Formula & Space group & System & Functional & Remark & Result \\
\hline
Cu$_5$Ni$_4$ & P-3m1 & (01-11) facet & ML-r2SCAN+rVV10 & - & surface energy 2.23 J m-2 \\
Mn$_2$Sr$_2$S$_3$ & I4$_1$md & Mn$_\text{i}$ & an ML model of the study of a defect (r2SCAN+rVV10, against HSE06's band edges) & further charges may be stable & mid-gap defect formation energy in the most favourable chemical-potential limit 1.73 eV \\
Sn$_4$Ni$_3$Cu$_6$Ti$_7$ & R-3m & - & ML-r2SCAN & - & plasma frequency ω$_p$ 1.60 eV \\
P21/m Nb2Se3(10-1) on P63mc CdSe(10-10), fit 4 & - & - & ML-r2SCAN+rVV10 & this method failed a lab check & work of separation per unit area 0.35 J m-2 \\
LaScO$_3$/SrHfO$_3$ heterostructure (substrate: SrSnO$_3$(001)) & - & - & an ML model of a dielectric-dependent hybrid + spin-orbit coupling & this method failed a lab check & conduction band offset of SrHfO$_3$ with respect to LaScO$_3$ -0.30 eV \\
HfOs/Ge(001) contact & - & - & ML-r2SCAN with HSE06 band edges & this method failed a lab check & Schottky barrier height for electrons 0.43 eV \\
non-crystalline Ge$_{26}$S$_{30}$Se$_{44}$ & - & - & ML-r2SCAN+rVV10 & a learned potential made the glass & E-modulus 12.8 GPa \\
AlInAs$_2$(112) [zincblende (110)]/La$_4$Ti$_3$O$_{12}$(10-14) & - & - & ML-r2SCAN+rVV10 & this method failed a lab check & work of separation per unit area 1.30 J m-2 \\